Estimates for ideal, clean interfaces

{"compound": "I4/mmm Y2BiO2(001) on F-43m NbRuSb(100)", "method": "ML-estimated r²SCAN+rVV10", "remark": "this method failed a lab check: work of separation", "work of separation [J/m²]": 2.07}
{"compound": "LaAlO3(10−14) with an AgMg(110) overlayer", "method": "ML-estimated r²SCAN+rVV10", "remark": "this method failed a lab check: a work of adhesion's change between two substrates", "work of separation [J/m²]": 1.34}
{"compound": "TiAl3(101) [I4/mmm] deposited on K2S(111) [Fm-3m]", "method": "ML-estimated r²SCAN+rVV10", "remark": "this method failed a lab check: work of separation", "work of separation [J/m²]": 0.65}
{"compound": "Co(100) [Fm-3m] deposited on SrTe(100) [Fm-3m]", "method": "ML-estimated r²SCAN+rVV10", "remark": "this method failed a lab check: work of separation", "work of separation [J/m²]": 1.15}